Estimated by a model fitted to DFT

ML-predicted r²SCAN+rVV10 run on rhombohedral NiS (11-20)/tetragonal Hf2Ge (112) junction finished: work of separation = 3.8 J/m²
ML-predicted r²SCAN+rVV10 run on cubic TiIr3 (110)/cubic LuMg (100) junction finished: work of separation = 5.6 J/m²
ML-predicted r²SCAN+rVV10 run on bcc Li (111)/hexagonal Y5Ge3 (0001) junction finished: work of separation = 1.5 J/m²
ML-predicted r²SCAN+rVV10 run on cubic Ir (111)/hexagonal Pd2Si (11-21) junction finished: work of separation = 4.3 J/m²
ML-predicted r²SCAN+rVV10 run on Mn5Si3-type Y5Si3 (0001)/hexagonal Zr3Al3C5 (0001) junction finished: work of separation = 2.3 J/m²
ML-predicted r²SCAN+rVV10 run on hexagonal TaB2 (10-12)/thortveitite-type In2Si2O7 (010) junction (remark: this method failed a lab check: work of separation) finished: work of separation = 3 J/m²
ML-predicted r²SCAN+rVV10 run on α-W (110)/rhombohedral KPrO2 (10-14) junction (remark: this method failed a lab check: work of separation) finished: work of separation = 0.9 J/m²
ML-predicted r²SCAN+rVV10 run on Nb (110) coating on Sb2O3 (100) (remark: this method failed a lab check: a work of adhesion's change between two substrates) finished: work of separation = 0.8 J/m²
ML-predicted r²SCAN+rVV10 run on cubic YB12 (111)/tetragonal Hf2Ge (112) junction finished: work of separation = 5.1 J/m²
ML-predicted r²SCAN+rVV10 run on orthorhombic BaPd (111)/hexagonal Hf (10-10) junction finished: work of separation = 2.3 J/m²
ML-predicted r²SCAN+rVV10 run on Pna21 CdP2(100) on Cmc21 Ca3Ti2O7(100) finished: work of separation = 0.8 J/m²
ML-predicted r²SCAN+rVV10 run on cubic NbO (110)/anti-bixbyite Mg3P2 (110) junction (remark: this method failed a lab check: work of separation) finished: work of separation = 1.9 J/m²
ML-predicted r²SCAN+rVV10 run on monoclinic BaBiO3 (001)/orthorhombic InS (101) junction finished: work of separation = 0.9 J/m²
ML-predicted r²SCAN+rVV10 run on hexagonal Nb2AlC (0001)/tetragonal Pd4Se (001) junction finished: work of separation = 5.1 J/m²
ML-predicted r²SCAN+rVV10 run on Fm-3m TiN(100) on P21/m HfTe3(001) finished: work of separation = 1.2 J/m²
ML-predicted r²SCAN+rVV10 run on Ibam Ti6Ge5(010) on Pbca PdS2(001) (remark: this method failed a lab check: work of separation) finished: work of separation = 2.1 J/m²
ML-predicted r²SCAN+rVV10 run on R-3m LaCuO2(11-20) on I4/mmm Bi2O2Se(112) finished: work of separation = 0.8 J/m²
ML-predicted r²SCAN+rVV10 run on hexagonal Ho (0001)/hexagonal Sc2O2S (0001) junction (remark: this method failed a lab check: work of separation) finished: work of separation = 2.1 J/m²
ML-predicted r²SCAN+rVV10 run on cementite-type Cr3C (010)/hexagonal SrAgP (0001) junction (remark: this method failed a lab check: work of separation) finished: work of separation = 3.1 J/m²
ML-predicted r²SCAN+rVV10 run on hexagonal Nb2AlC (0001)/α-Al (110) junction finished: work of separation = 3.7 J/m²
ML-predicted r²SCAN+rVV10 run on Cmc21 Cs2S3(010) on R-3m NaTmS2(10-14) finished: work of separation = 0.4 J/m²
ML-predicted r²SCAN+rVV10 run on Pm-3m NbO(100) on Fm-3m LaS(100) finished: work of separation = 2.2 J/m²
ML-predicted r²SCAN+rVV10 run on hexagonal Ti (0001)/D03 LaMg3 (100) junction finished: work of separation = 2.4 J/m²
ML-predicted r²SCAN+rVV10 run on P42/n Nb3Si(100) on C2 Ni5Ge3(110) finished: work of separation = 3.7 J/m²